Learned estimates of DFT results:

We ran ML-r2SCAN+rVV10 with HSE06 band edges on the Ag(111)–1L MoSe2 interface (remark: this method failed a lab check) and found that its Schottky barrier height for electrons is 0.46 eV.
We ran ML-r2SCAN+rVV10 with HSE06 band edges on monolayer WSi2N4 on CoSi2(110) (remark: this method failed a lab check) and found that its Schottky barrier height for electrons is 1.78 eV.
We ran ML-r2SCAN+rVV10 with HSE06 band edges on monolayer WSSe (S side down) on Mo(111) (remark: this method failed a lab check) and found that its Schottky barrier height for electrons is 0.65 eV.
We ran ML-r2SCAN+rVV10 with HSE06 band edges on the RhTe2–1L PbI2 interface (remark: this method failed a lab check) and found that its Schottky barrier height for electrons is 0.78 eV.
When the ZrC(100)–1L GaS interface is calculated with ML-r2SCAN+rVV10 with HSE06 band edges (remark: this method failed a lab check), the Schottky barrier height for electrons is 0.35 eV.
When monolayer WSSe (Se side down) on Ru(0001) is calculated with ML-r2SCAN+rVV10 with HSE06 band edges (remark: this method failed a lab check), the Schottky barrier height for electrons is 0.98 eV.
We ran ML-r2SCAN+rVV10 with HSE06 band edges on the Hf(0001)–1L BiOBr interface (remark: this method failed a lab check) and found that its Schottky barrier height for electrons is -0.69 eV.
We ran ML-r2SCAN+rVV10 with HSE06 band edges on the Au(110)–1L antimonene interface (remark: this method failed a lab check) and found that its Schottky barrier height for electrons is 0.73 eV.
We ran ML-r2SCAN+rVV10 with HSE06 band edges on monolayer GaS on Pd(111) (remark: this method failed a lab check) and found that its Schottky barrier height for electrons is 1.16 eV.
We ran ML-r2SCAN+rVV10 with HSE06 band edges on the Bi(0001)–1L antimonene interface (remark: this method failed a lab check) and found that its Schottky barrier height for electrons is 0.56 eV.
When the Hf(0001)–1L GaS interface is calculated with ML-r2SCAN+rVV10 with HSE06 band edges (remark: this method failed a lab check), the Schottky barrier height for electrons is 1.67 eV.
When the CoSi2(110)–1L SnS interface is calculated with ML-r2SCAN+rVV10 with HSE06 band edges (remark: this method failed a lab check), the Schottky barrier height for electrons is 1.10 eV.
We ran ML-r2SCAN+rVV10 with HSE06 band edges on the Sb(0001)–1L WSe2 interface (remark: this method failed a lab check) and found that its Schottky barrier height for electrons is 0.60 eV.
We ran ML-r2SCAN+rVV10 with HSE06 band edges on the Sc(0001)–1L WS2 interface (remark: this method failed a lab check) and found that its Schottky barrier height for electrons is 0.62 eV.
When monolayer antimonene on Ga(010) is calculated with ML-r2SCAN+rVV10 with HSE06 band edges (remark: this method failed a lab check), the Schottky barrier height for electrons is 0.78 eV.
We ran ML-r2SCAN+rVV10 with HSE06 band edges on the ZrC(100)–1L TiS3 interface (remark: this method failed a lab check) and found that its Schottky barrier height for electrons is 0.17 eV.